Estimates, from a fitted model

For each compound: ML-estimated band gap [eV]; ML-estimated formation enthalpy [eV/atom]; ML-estimated linear thermal expansion coefficient [10⁻⁶/K]; ML-estimated bulk modulus [GPa]
Na2MgSe2 is 3.30, -1.37, 24.1, 32
Na2.1Li0.9H24RuCl6O12 is 2.98, -1.14, 25.2, 21
S4SnW is 1.29, -0.54, 11.9, 38
Rb2.97Cs0.03Sb2Cl9 is 2.81, -1.54, 33.8, 15
Kr0.2I0.8 is 1.49, 0.04, 52.9, 8
Na3AlSb2 is 1.13, -0.46, 25.0, 24
Ba3As4S9 is 2.47, -1.09, 17.5, 23
K2AgSnSe3.7Te0.3 is 1.66, -0.80, 26.0, 20
Pr0.73La0.27BiFe2O6 is 2.02, -2.15, 9.3, 140
K2Hg3Se4 is 1.86, -0.67, 24.0, 24
BaPr2CuO5 is 2.04, -2.94, 10.9, 120
SrNiSO is 1.03, -1.78, 14.3, 62
Ca0.2Sn0.8Se is 0.76, -0.75, 18.4, 48
CsFe(PS3)2 is 1.96, -0.71, 18.9, 21
Ca2CuB2Se12H12 is 2.13, -0.47, 20.1, 19
Mg0.03Cu1.89N0.18O0.9 is 2.28, -0.46, 6.8, 100